ML-r2SCAN+rVV10 predicts that P-3m1 PtSe2(0001) on Fm-3m SrO(100) (remark: this method failed a lab check) has a work of separation of 0.43 J/m².

ML-r²SCAN gives the (111) surface of Co3Al2Si in P4/mmm a surface energy of 2.33 J/m2.

ML-r2SCAN with HSE06 band edges predicts that a Vac(Fe) center in iron(III) sulfide in Pbcn (under the most favorable growth conditions for the defect) (remark: further charges may be stable) has a formation energy with Fermi level in mid gap of 1.10 eV.

ML-r²SCAN gives PdZrO4 (palladium zirconium oxide) in I41md a hole mass of 2.42 m_e.

ML-r2SCAN+rVV10 with HSE06 band edges gives the orthorhombic LaBO3(101)/tetragonal SnO(001) heterojunction a valence offset (film less substrate) of -2.54 eV.

ML-r²SCAN predicts that Mg2Mo4SiAs3 in P-4m2 has a plasma frequency of 2.75 eV.

an ML model of the study of a defect (r2SCAN, against HSE06's band edges) predicts that a F(i) center in CaB7 (calcium boride) in Imma (remark: further charges may be stable) has a defect's formation energy in mid-gap, under the growth that favours it of 2.52 eV.

ML-r²SCAN gives the (01-11) surface plane of Sc2Ni17 intermetallic in R-3m a surface energy of 2.20 J/m2.

ML-HSE06 predicts that the (010) surface plane of Lu3TaO7 (lutetium tantalum oxide) in P-1 (from the bulk band edges) has an ionization energy of 6.98 eV.

ML-r²SCAN gives KMg6(P3O10)(P2O7)2 in P21/m a mean electron mass of 0.51 m_e.

ML-r2SCAN with HSE06 band edges predicts that F on O's site in Hf3GeO8 in I-42m (remark: further charges may be stable) has a transition level above valence band (+1/0) of 5.08 eV.

ML-r²SCAN gives the (0001) surface plane of CsNb2ClO5 in P-3 a surface energy of 0.13 J/m2.

ML-r²SCAN predicts that Cd3Hg8Te12Mo3W10 in F-43m has a shear modulus of 21.0 GPa.

ML-r2SCAN+D4 predicts that the (10-12) surface plane of Ba2S (barium sulfide) in P-3m1 has a work function of 2.15 eV.

ML-r2SCAN+rVV10 with HSE06 band edges predicts that Tl(0001) on CaSnO3(001) (orthorhombic perovskite structure) has an electron barrier of 0.73 eV.

ML-r2SCAN+rVV10 with HSE06 band edges gives Fm-3m Pb(110) on P3221 SiO2(10-10) (remark: this method failed a lab check) an electron barrier of 3.68 eV.